Task: estimate the ML-r2SCAN+rVV10 result for Co₂MnGe(110) [Fm-3m] on InP(110) [F-43m].
Answer: interfacial dipole energy 0.42 eV

Q: What does ML-r2SCAN+rVV10 give for ZnSb(010) [Pbca] on NaYS₂(10-14) [R-3m]?
A: The interfacial dipole energy is 0.85 eV.